Estimates for ideal, clean interfaces

1. P63/mmc Tc(0001) on C2/m ZnV2O6(10-1): ML-predicted r2SCAN+rVV10 (remark: this method failed a lab check: work of separation) ideal work of separation (W_sep) 1.84 J/m2
2. DyNiSb(110) on a LaGaO₃(100) substrate: ML-predicted r2SCAN+rVV10 ideal work of separation (W_sep) 1.58 J/m2
3. Nb₅Ge₃(110) on a Ta₆S(101̄) substrate: ML-predicted r2SCAN+rVV10 ideal work of separation (W_sep) 3.96 J/m2
4. Fm-3m Ir2P(110) on Fm-3m Pd(111): ML-predicted r2SCAN+rVV10 ideal work of separation (W_sep) 3.67 J/m2
5. MgAg(100) on an ErAs(100) substrate: ML-predicted r2SCAN+rVV10 ideal work of separation (W_sep) 1.31 J/m2
6. Ti(101̄0) on a Mo₃B₂(110) substrate: ML-predicted r2SCAN+rVV10 ideal work of separation (W_sep) 5.89 J/m2
7. PtGe(011) on a Tl₂PtCl₆(111) substrate: ML-predicted r2SCAN+rVV10 (remark: this method failed a lab check: work of separation) ideal work of separation (W_sep) 0.6 J/m2
8. YPt₂(110) on a Si(110) substrate: ML-predicted r2SCAN+rVV10 (remark: this method failed a lab check: work of separation) ideal work of separation (W_sep) 3.44 J/m2
9. Fe(110)–ZrO₂(110) (polar orthorhombic hafnia structure) interface: ML-predicted r2SCAN+rVV10 (remark: this method failed a lab check: a work of adhesion's change between two substrates) separation work 2.13 J/m2
10. Pm-3m Ti3AlN(100) on I4/mcm Co2B(211): ML-predicted r2SCAN+rVV10 ideal work of separation (W_sep) 4.2 J/m2
11. ZrMo₂(111) on a NdPt₂(111) substrate: ML-predicted r2SCAN+rVV10 ideal work of separation (W_sep) 4.98 J/m2
12. LaSn₃(111) on a Mg₂Ge(111) substrate: ML-predicted r2SCAN+rVV10 (remark: this method failed a lab check: work of separation) ideal work of separation (W_sep) 0.89 J/m2
13. R-3m HgIn(10-14) on P21/c Co2Al9(001): ML-predicted r2SCAN+rVV10 ideal work of separation (W_sep) 1.74 J/m2
14. Pd₄Se(100) on a CaCN₂(011̄2) substrate: ML-predicted r2SCAN+rVV10 (remark: this method failed a lab check: work of separation) ideal work of separation (W_sep) 1.13 J/m2
15. WC(101̄1) on an Y₂BiO₂(103) substrate: ML-predicted r2SCAN+rVV10 ideal work of separation (W_sep) 2.13 J/m2
16. W₂B(001) on an YZn(100) substrate: ML-predicted r2SCAN+rVV10 ideal work of separation (W_sep) 4.07 J/m2
17. Ba₂BiSbO₆(101̄1) on a MgAl₂C₂(0001) substrate: ML-predicted r2SCAN+rVV10 ideal work of separation (W_sep) 0.83 J/m2
18. WSe₂(0001) on a RbErS₂(101̄4) substrate: ML-predicted r2SCAN+rVV10 ideal work of separation (W_sep) 0.33 J/m2
19. C2/c LuNbO4(010) on P4/nmm Ba2OTe(001): ML-predicted r2SCAN+rVV10 ideal work of separation (W_sep) 0.69 J/m2
20. CoSn(202̄1) on a V(110) substrate: ML-predicted r2SCAN+rVV10 ideal work of separation (W_sep) 4.01 J/m2
21. Sb₂Te₃(0001) on a hexagonal CdSe(0001)B substrate: ML-predicted r2SCAN+rVV10 ideal work of separation (W_sep) 0.39 J/m2
22. Ca₂Al₂O₅(010) on an OsP₂(010) substrate: ML-predicted r2SCAN+rVV10 ideal work of separation (W_sep) 1.41 J/m2
23. Ta(110) on a Cu₃Sn(100) substrate: ML-predicted r2SCAN+rVV10 ideal work of separation (W_sep) 3.64 J/m2
24. ZrS₃(001) on a BaCu₂Se₂(001) substrate: ML-predicted r2SCAN+rVV10 ideal work of separation (W_sep) 0.45 J/m2